These calculated values have been blurred a little, so none is exact.

Note on interstitial platinum diffusion in lanthanum oxide (La₂O₃) (#164, hexagonal, q = 0): upper limit on E_mig for 3D diffusion with approximate r2SCAN is 1.84 eV.
Result for Zn in place of Al or Ga at the interface of AlAs on GaAs(001) (1.56×10¹⁴ per cm²), approximate HSE06 level, E(solute at interface) − E(solute in bulk GaAs): 0.12 eV.
If approximate r2SCAN is used for the complex formed by a strontium dopant on a hafnium site and a nitrogen dopant on an oxygen site in HZO (HfZrO₄) (#7, ordered alloy), the resulting minimum energy found with respect to the nearest pair for charge -3 and defect–defect distance 4.04 Å is -0.23 eV.
[approximate r2SCAN+rVV10 with HSE06 band edges] The valence band offset (WSe₂ relative to ZrS₂) for a vertical ZrS₂/WSe₂ heterostructure of monolayers (remark: this method failed a lab check: barrier for holes) is 1.51 eV.
For the complex formed by a zinc dopant on a gallium site and a magnesium dopant on a gallium site in monoclinic gallium oxide, we find the approximate r2SCAN binding energy for (Mg_Ga-Zn_Ga)⁻¹ formed from Mg_Ga⁻¹ + Zn_Ga⁰ (energy cost of separating the pair) to be about 0.1 eV.
